Read every value below as a machine-learned estimate of what the stated method would give, not as a calculation or measurement. Some random noise has been added.

For the complex formed by Hf on a lattice site and Nb in an interstitial position in diamond-cubic Ge, surrogate HSE06 gives the pairing energy for neutral pair from neutral constituents (positive = bound) as 1.66 eV.
For a system consisting of an overlayer of Cu(001) on ZrC(110) with 7.0e14 boron atoms per square centimetre at the buried interface (remark: this method has passed no lab check, and failed one on pairs that react), the surrogate r2SCAN+rVV10 impurity-modified work of separation is 2.6 J m-2.
Modelling the Ru(i)–Si(Ge) complex in α-Ge with surrogate HSE06, one finds that the pair binding energy (energy released on pairing) for neutral defects is 0.58 eV.
Method: surrogate HSE06; property: complex binding energy (neutral pair from neutral constituents, positive = bound); structure: Sn at the Si position next to S at the C position (Sn<sub>Si</sub>–S<sub>C</sub>) in 3C-carborundum (F-43m); value: 0.9 eV.
The surrogate HSE06 data give the pair binding energy for neutral pair from neutral constituents (energy released on pairing) for cobalt replacing magnesium complexed with a scandium interstitial defect in rock-salt magnesia as 6.4 eV.
Entry for Pd-terminated PdCoO2(0001) covered first with an amount of nitrogen equivalent to 3/4 ML and then with Pd(001) (remark: not checked against measurements): surrogate r2SCAN interfacial work of separation (both surfaces relaxed, impurity retained by the one that binds it more strongly) = about 2.2 J m-2.
The entry for the (Cl_Sb + V_Sb) complex in zinc-blende gallium antimonide records the surrogate HSE06 complex binding energy (energy cost of separating the pair) for neutral pair from neutral constituents as 2.1 eV.
Method: surrogate HSE06; property: binding energy Eb (isolated defects minus complex) for neutral pair from neutral constituents; structure: P on Te's site next to interstitial Ni in ZnTe (F-43m); value: about 1.8 eV.
